Properties predicted by machine learning for possibly hypothetical materials (not calculations)

At the ML-r2SCAN level, tetragonal La2InO2 in I4/mmm (remark: without LO-TO splitting) shows a top zone-centre optical mode of 435 cm⁻¹.
At the ML-r2SCAN level, HoBeVZnO6 in P-1 (remark: without LO-TO splitting) shows a top zone-centre optical mode of 951 cm⁻¹.
According to ML-r2SCAN+U+rVV10, CoWO4·5H2O in P-1 (remark: without LO-TO splitting) has a top zone-centre optical mode of 3729 cm⁻¹.
According to ML-r2SCAN, trigonal SmPt4Al8 in P321 (remark: without LO-TO splitting) has a top zone-centre optical mode of 390 cm⁻¹.
At the ML-r2SCAN+U level, rhombohedral Ca2SrWO6 in R3 (remark: without LO-TO splitting) shows a top zone-centre optical mode of 799 cm⁻¹.
At the ML-r2SCAN level, monoclinic KTcS2O2 in C2/m (remark: without LO-TO splitting) shows a top zone-centre optical mode of 947 cm⁻¹.
At the ML-HSE06 level, Bi3VO7 in P21 (remark: without LO-TO splitting) shows a top zone-centre optical mode of 914 cm⁻¹.
According to ML-HSE06, monoclinic SrPtAs8O12F6 in P2/m (remark: without LO-TO splitting) has a top zone-centre optical mode of 878 cm⁻¹.
At the ML-r2SCAN level, triclinic BaErLu6CuS12 in P-1 (remark: without LO-TO splitting) shows a top zone-centre optical mode of 338 cm⁻¹.
According to ML-r2SCAN, monoclinic Cd2Pd(SeO3)4 in P21/c (remark: without LO-TO splitting) has a top zone-centre optical mode of 873 cm⁻¹.
At the ML-r2SCANh level, orthorhombic Cu2InBO4 in Pbca (remark: without LO-TO splitting) shows a top zone-centre optical mode of 1194 cm⁻¹.
According to ML-r2SCAN, rhombohedral AlBiF6 in R-3 (remark: without LO-TO splitting) has a top zone-centre optical mode of 629 cm⁻¹.